Predictions of a model fitted to DFT for real and hypothetical materials (not calculations).

Crystal & Symmetry & Theory & Remark & Result \\
\hline
amorphous Mg$_{23.4}$Hf$_{20}$O$_{43}$N$_{13.6}$ & - & ML-r2SCAN+rVV10 & a learned potential made the glass & formation energy relative to the pure elements -2.8 eV per atom \\
PbZrO$_{3}$/NaTa$_{0.5}$Sb$_{0.5}$O$_{3}$, strained to YInO$_{3}$ (001) & - & an ML model of a dielectric-dependent hybrid + SOC & this method failed a lab check & valence band step from NaTa$_{0.5}$Sb$_{0.5}$O$_{3}$ to PbZrO$_{3}$ 1.3 eV \\
CsNa2Sr3P2Ir & P-3 & ML-r2SCAN+rVV10 & - & average electron effective mass 0.5 m0 \\
Fe$_{2}$Sc$_{6}$Si$_{4}$C(20$\bar{1}$) surface & C2/m & ML-DFT (r2SCAN) & - & E$_{surf}$ 1.4 J/m2 \\
Mo$_{6}$V$_{2}$Nb$_{9}$Ho$_{3}$C$_{4}$ & R$\bar{3}$m & ML-DFT (r2SCAN) & - & ω$_{p}$ 2.7 eV \\
crystalline Ta$_{3}$WN$_{4}$/amorphous Al$_{2}$O$_{3}$ & - & ML-DFT (r2SCAN) & a learned potential made the glass; this method failed a lab check & effective work function 5.0 eV \\
amorphous Bi$_{32}$Zr$_{8.1}$Al$_{7.6}$O$_{5.2}$N$_{47}$ & - & ML-r2SCAN+rVV10 & a learned potential made the glass & Young's modulus E 59 GPa \\
SrCo$_{2}$S$_{2}$O$_{8}$ & P$\bar{3}$ & ML-r2SCAN+U & - & rigidity modulus 21 GPa \\
PbHfO3/SrZrO3 on SrTiO3(001) & - & an ML model of a dielectric-dependent hybrid + SOC & this method failed a lab check & valence band step from SrZrO$_{3}$ to PbHfO$_{3}$ 1.3 eV \\
largely disordered LuNi/amorphous HfSiO$_{4}$ & - & ML-DFT (r2SCAN) & a learned potential made the glass; this method failed a lab check & effective work function 3.7 eV \\
RhZr$_{6}$Te$_{2}$ & P$\bar{6}$2m & ML-DFT (r2SCAN) & - & ω$_{p}$ 3.3 eV \\
Be$_{2}$C(111)/Cs$_{2}$S(101) interface & - & ML-r2SCAN+rVV10 with HSE06 band edges & - & valence band step from Cs$_{2}$S to Be$_{2}$C 1.5 eV \\
AlReSi & P4/nmm & ML-DFT (r2SCAN) & - & rigidity modulus 179 GPa \\
AlSrN$_{2}$ & Pnma & ML-DFT (r2SCAN) & - & estimated VBM–CBM gap 0.1 eV \\
amorphous Fe69B17Ni14 & - & ML-DFT (r2SCAN) & a learned potential made the glass & density 7.6 g/cc \\
amorphous Si$_{22}$Sr$_{9.5}$Ta$_{6.5}$O$_{46.5}$N$_{15.5}$ & - & ML-DFT (r2SCAN) & a learned potential made the glass & estimated bandgap with tail states 2.9 eV \\